At the ML-r2SCAN+rVV10 level, the (001) surface of Na4Ba3Ca4 (Immm) shows a surface energy per unit area of 0.38 J/m².
At the ML-r²SCAN level, tetragonal lithium metaborate shows a static relative permittivity of 7.2.
According to ML-r²SCAN, AcLiN₄Zr₂ (Cmcm, no. 63) has a formation energy of -1.61 eV per atom.
According to ML-r2SCAN+rVV10, Sc9Ge2S10 (P63/mmc) has an intraband plasma frequency of 2.30 eV.
At the ML-r²SCAN level, a monoclinic LiMn$_{2}$P$_{5}$O$_{16}$(10$\bar{1}$) slab (Pc) shows an E$_{vac}$ − E$_{VBM}$ of 7.75 eV.
According to ML-HSE06+SOC, the CdSe$_{0.75}$Te$_{0.25}$/AlSb heterojunction, (110) orientation, at the in-plane lattice constant of GaSb (remark: this method failed a lab check) has a hole barrier from CdSe$_{0.75}$Te$_{0.25}$ into AlSb of -0.87 eV.
At the ML-r2SCAN on a learned potential's paths level, aluminum diffusing interstitially in cubic Al$_{3}$Si (Pm$\bar{3}$n) (path: the easiest) shows a migration energy ΔE$_{m}$ of 0.19 eV.
According to ML-r²SCAN, Mo$_{0.66}$Ti$_{0.14}$Ni$_{0.13}$Co$_{0.07}$ metallic glass (remark: a learned potential made the glass) has an E$_{form}$ of 0.19 eV per atom.